Machine-learning estimates.

With ML-r²SCAN+U, we obtain for PbCoO(BO₃) in Pnma, no. 62 a bulk modulus of 88 GPa. Calculations on ScAgSe2 in P-3m1 with ML-r²SCAN+rVV10 yield a bulk modulus of 73 GPa. Calculations on La2Cu2Zn3Ge in Pn-3m with ML-r²SCAN+rVV10 yield a bulk modulus of 80 GPa. With ML-r²SCAN+rVV10, we obtain for magnesium imide in P$\bar{3}$m1, #164 a bulk modulus of 43.9 GPa. With ML-r²SCAN+rVV10, we obtain for SbIn$_2$S$_4$ in Imma, #74 a bulk modulus of 61 GPa. Calculations on RuAuZn2 in P4/mmm with ML-DFT-r2SCAN yield a bulk modulus of 173 GPa. With ML-r²SCAN+rVV10, we obtain for Zn$_6$H$_8$Na$_2$O$_{11}$S$_2$ in P$\bar{1}$, #2 a bulk modulus of 38.3 GPa. Calculations on Cr2Hf3O12 in C2/c with ML-r²SCAN+rVV10 yield a bulk modulus of 94 GPa.